Estimated by a model fitted to DFT

When substitutional Sr on the Sc sublattice paired with substitutional Zn on the Sc sublattice in cubic Sc2O3 is calculated with estimated HSE06, the fixed-charge binding energy for Sr_Sc(0) + Zn_Sc(+1) → Sr_Sc–Zn_Sc(+1) is 1.02 eV.
When a Ga_Zr substitution paired with a Zn atom occupying a Zr site in monoclinic ZrO2 is calculated with ML-estimated HSE06, the binding energy (positive if they attract) (Ga_Zr(-1) + Zn_Zr(-2) → Ga_Zr–Zn_Zr(-3)) is -0.09 eV.
When the O_Mo–V_Mo complex in Mo (Im-3m) (bcc) is calculated with estimated r2SCAN, the activation energy for migration is 1.31 eV.
We ran ML-estimated HSE06 on F on O's site next to P on Mg's site in rock-salt MgO and found that its binding energy for all-neutral constituents is 2.53 eV.
We ran estimated HSE06 on the S_P-Zr_In pair in zinc-blende InP and found that its charge-conserving binding energy for S_P(+1) + Zr_In(+1) + 2 e⁻ → S_P–Zr_In(0) is -0.3 eV.
We ran ML-estimated HSE06 on the nearest-neighbour pair of substitutional Se on the O site and O at an interstitial site in monoclinic HfO2 and found that its binding energy associated with Se_O(+4) + O_i(0) → Se_O–O_i(+4) is 3.14 eV.
We ran ML-HSE06 on Mn on Ga's site next to P on Ga's site in hexagonal GaN and found that its binding energy of the neutral pair is 2.39 eV.
We ran estimated HSE06 on one Mg atom in place of a host Al atom with the Ni-on-Al substitution as its nearest neighbour in α-Al2O3 and found that its charge-conserving binding energy for Mg_Al(0) + Ni_Al(+1) → Mg_Al–Ni_Al(+1) is 0.6 eV.
We ran ML-HSE06 on Mn on Si's site next to Zr on Si's site in hafnon, HfSiO4 and found that its binding energy with pair and constituents neutral is 0.17 eV.
When Ni_C with a neighbouring V_C [0] in SiC (4H) is calculated with ML-HSE06, the migration barrier is 4.38 eV.
When the Cl_C-O_C complex in diamond (C) is calculated with estimated HSE06 (remark: shallow levels aren't counted), the +3/+2 ionization level above the VBM is 0.3 eV.
When Al at a site normally held by Zr with Sb substituting for Zr as its nearest neighbour in HfZrO4 (Pc) (an ordered alloy) is calculated with ML-predicted HSE06, the binding energy (positive if they attract) (Fermi level at mid-gap) is 0.37 eV.
We ran ML-predicted HSE06 on interstitial Co next to interstitial Cu in cubic BN and found that its association energy for Co_i(+2) + Cu_i(+2) → Co_i–Cu_i(+4) is -1.81 eV.
We ran surrogate HSE06 on the C_N-Ca_Si complex in β-Si3N4 (P63/m) and found that its complex binding energy with E_F at the conduction band's bottom is -1.94 eV.
When the Cl_O-V_O pair in charge state +1 in Y2O3 (Ia-3) (bixbyite) is calculated with ML-r2SCAN, the migration enthalpy is 2.76 eV.
We ran surrogate HSE06 on tin substituting for indium beside a sulfur atom occupying an oxygen site in bixbyite In2O3 (Ia-3) (remark: shallow levels aren't counted) and found that its ε(+5/+3) above the valence band maximum is 0.52 eV.
When interstitial Be paired with an O_i interstitial in zinc-blende ZnSe is calculated with ML-estimated HSE06 (remark: shallow levels aren't counted), the charge transition level (+2/0) below the conduction band minimum is 0.41 eV.
We ran ML-estimated HSE06 on a nearest-neighbor pair of Zr replacing an In atom and Fe replacing a Ga atom in InGaZnO4 (P2/m) (an ordered alloy) and found that its complex binding energy with E_F at mid-gap is 0.07 eV.
We ran ML-estimated HSE06 on substitutional Nb on the Ti site next to Mg substituting for Ti in rutile TiO2 and found that its binding energy of the complex formed via Mg_Ti(0) + Nb_Ti(+1) → Mg_Ti–Nb_Ti(+1) is 0.14 eV.
We ran estimated HSE06 on the C_i-C_i pair in wurtzite AlN (P63mc) (remark: shallow levels aren't counted) and found that its ε(-1/-2) referenced to the valence band edge is 4.2 eV.
When interstitial Ga atoms, q = +1 in ZnS (F-43m) (zinc-blende) is calculated with ML-predicted HSE06, the kinetic barrier to long-range diffusion is 0.97 eV.
When Fe in place of one Ga atom beside Cu substituting for Ga in β-Ga2O3 is calculated with estimated HSE06, the binding energy (positive if they attract) (Cu_Ga(+1) + Fe_Ga(+1) → Cu_Ga–Fe_Ga(+2)) is -0.02 eV.
When a complex of W substituting for Si and a H atom at an interstitial site in orthorhombic Si2N2O is calculated with surrogate HSE06 (remark: shallow levels aren't counted), the position of the +1/0 level above the VBM is 3.63 eV.
We ran ML-estimated HSE06 on Si on O's site next to interstitial Cr in rhombohedral perovskite LaAlO3 (remark: shallow levels aren't counted) and found that its ε(0/-1) above the valence band maximum is 3.72 eV.
We ran ML-estimated HSE06 on Mg on Be's site next to interstitial vanadium (V, which isn't a vacancy) in wurtzite BeO (P63mc) and found that its binding energy E_b (Mg_Be× + vanadium_i× ⇌ (Mg_Be–vanadium_i)×, positive means attraction) is 0.84 eV.
When a C atom at an interstitial site beside a B atom occupying a Si site in SiGe, ordered as zinc blende (the real alloy is random) is calculated with ML-estimated HSE06 (remark: shallow levels aren't counted), the 0/-1 ionization level above the VBM is 0.67 eV.
When interstitial N next to interstitial vanadium (V, which isn't a vacancy) in diamond cubic Si (Fd-3m) is calculated with ML-predicted HSE06, the Eb (Fermi level at the valence band maximum, positive = bound) is 1.2 eV.
We ran ML-estimated HSE06 on Re on Ga's site next to Zn on Ga's site in zinc-blende GaAs and found that its Fermi-level-dependent binding energy at the valence band's top is 0.54 eV.
We ran ML-predicted HSE06 on the Si monovacancy and the B-on-Si substitution side by side in α-quartz SiO2 (P3221) and found that its pair binding energy (B_Si(-1) + v_Si(-4) → B_Si–v_Si(-5)) is -2.08 eV.
We ran ML-HSE06 on N at a site normally held by S as a nearest neighbour of Sn substituting for W in 2H-WS2 (P63/mmc) and found that its energy released by the reaction N_S(-1) + Sn_W(-2) → N_S–Sn_W(-3) is -0.96 eV.
When a nearest-neighbor pair of a Cr_i interstitial and Ca substituting for Ti in tetragonal SrTiO3 is calculated with surrogate HSE06, the binding energy associated with Ca_Ti(-2) + Cr_i(+1) → Ca_Ti–Cr_i(-1) is 0.28 eV.
When a nearest-neighbor pair of a gallium atom occupying an aluminum site and calcium substituting for aluminum in zinc-blende AlAs is calculated with ML-estimated HSE06, the binding energy of the pair in charge state -1 is 0.03 eV.